Estimated by a model fitted to DFT

Formula	Method	Remark	Result
Pb(001) on Si3N4(0001) (β-silicon nitride structure)	ML-r²SCAN+rVV10	this method failed its lab check	reversible work per unit area to separate the interface into two free surfaces 0.73 J/m2
Bi2Se3(0001) covered by Ba2NF(01-12)	ML-r²SCAN+rVV10	-	work per unit area to separate the interface into two free surfaces 0.57 J/m2